Formula, Space group, Functional, Result
SnSrZn2O2Te2, P3m1, ML-DFT-r2SCAN, maximum shear piezoelectric response d_shear 22 pC/N
Pd3La2Si, Pmm2, ML-DFT-r2SCAN, 650 nm reflectance 54 %
LuY4As2Se5, I4/mmm, ML-DFT-r2SCAN, maximum plasma frequency 4.5 eV
O7H6N2S, Pm, ML-r2SCAN+rVV10, Debye temperature ΘD based on the mean phonon frequency ⟨ω⟩ 1953 K
Zr6Ca2ZnN9, C2/m, ML-DFT-r2SCAN, net magnetic moment μ 0.00 μ_B/atom
MgMnP2O7, P-1, ML-r2SCAN+U, elastic stiffness C13 67 GPa
BeHgTe2, I-42d, ML-DFT-r2SCAN, vibrational free energy at 298 K -38 meV/atom
Ni2Y3Ir, Pmc21, ML-DFT-r2SCAN, vt 1.8 km s⁻¹
Cd2HgSe2Te, Cmc21, ML-r2SCAN and r2SCAN+rVV10, refractive index n 2.9
Ir2Ga3Hf2CaSr, Fdd2, ML-DFT-r2SCAN, Im ε_inter at ħω = 1.25 eV 24
SnBa4SiS8, Pmc21, ML-r2SCAN+rVV10, net magnetic moment μ 0.00 μ_B/atom
ZnCe2BaO5 (101) surface, I4/mcm, ML-DFT-r2SCAN, offset of occupied surface levels above the VB edge 0.18 eV